# Estimates from a network trained on simulations (not simulated directly)

With ML-HSE06 with spin-orbit coupling where it matters, averaged at 300 K, over all directions, we obtain for monoclinic Li5TiP3 (C2/c) an average hole effective mass (HSE06) of 0.72 m_0.